ZnNbN (space group P4mm) / ML-r²SCAN / bulk modulus K: 182 GPa
NbP(001) grown on Fe3O4(111) / ML-r²SCAN+rVV10 (remark: this method failed a lab check) / work of separation: 3.43 J m-2